Estimated by a model fitted to DFT

At the ML-estimated r2SCAN+rVV10 level, I4/mcm rubidium azide (001) grown on I-42d zinc tin antimonide (100) shows a work of separation W_sep of 0.52 J m-2.

According to ML-estimated r2SCAN+rVV10, R3m Sb2TeSe2(0001) grown on P41212 silica(001) has a work of separation W_sep of 0.65 J m-2.

At the ML-estimated r2SCAN+rVV10 level, P63/mcm Hf5Al3N(10-10) grown on P21/m Nb2Se3(10-1) shows a work of separation W_sep of 1.45 J m-2.

At the ML-estimated r2SCAN+rVV10 level, I4/mcm Pt3Ge(211) on Pm-3m NdHg(111) shows a work of separation W_sep of 3.44 J m-2.

According to ML-estimated r2SCAN+rVV10, Fm-3m titanium carbide (100) grown on Pm-3m MgPd(110) has a work of separation W_sep of 1.92 J m-2.

At the ML-estimated r2SCAN+rVV10 level, C2/m tantalum diarsenide (10-1) grown on Pm-3m YbPd(110) shows a work of separation W_sep of 1.91 J m-2.

At the ML-estimated r2SCAN+rVV10 level, P63mc BeO(10-10) on Fm-3m NaI(100) shows a work of separation W_sep of 0.55 J m-2.

At the ML-estimated r2SCAN+rVV10 level, Fm-3m lead sulfide (110) grown on Pnma lead chloride (100) shows a work of separation W_sep of 0.28 J m-2.

According to ML-estimated r2SCAN+rVV10, Pm-3m SrHg(111) grown on R-3m KPrTe2(0001) (remark: this method failed a lab check: work of separation) has a work of separation W_sep of 0.57 J m-2.

At the ML-estimated r2SCAN+rVV10 level, I4/mcm Nb5Ge3(110) grown on I-42d copper indium telluride (110) (remark: this method failed a lab check: work of separation) shows a work of separation W_sep of 2.26 J m-2.

According to ML-estimated r2SCAN+rVV10, R32 trinickel diselenide (01-12) grown on P4/nmm calcium hydride iodide (001) (remark: this method failed a lab check: work of separation) has a work of separation W_sep of 0.21 J m-2.

According to ML-estimated r2SCAN+rVV10, Im-3m lithium(100) grown on P63mc magnesium telluride (11-20) (remark: this method failed a lab check: work of separation) has a work of separation W_sep of 0.78 J m-2.

At the ML-estimated r2SCAN+rVV10 level, Fm-3m platinum(100) grown on R-3m KLaO2(10-14) (remark: this method failed a lab check: work of separation) shows a work of separation W_sep of 1.13 J m-2.

At the ML-estimated r2SCAN+rVV10 level, Fddd titanium disilicide (001) grown on P63/mmc manganese telluride (10-12) (remark: this method failed a lab check: work of separation) shows a work of separation W_sep of 1.3 J m-2.

At the ML-estimated r2SCAN+rVV10 level, a film of osmium(0001) on B-terminated yttrium diboride (0001) (aluminium diboride structure) (remark: this method has passed no lab check, and failed one on pairs that react) shows a work of separation W_sep of 5.91 J m-2.

At the ML-estimated r2SCAN+rVV10 level, Cmcm zirconium monosilicide (001) grown on Cmc21 Ge2ON2(100) (remark: this method failed a lab check: work of separation) shows a work of separation W_sep of 3.08 J m-2.